{"formula": "KSrCeSbO6", "sg": "F-43m", "xc": "ML-r²SCAN", "remark": "without LO-TO splitting", "highest Γ-point phonon frequency [cm⁻¹]": 782}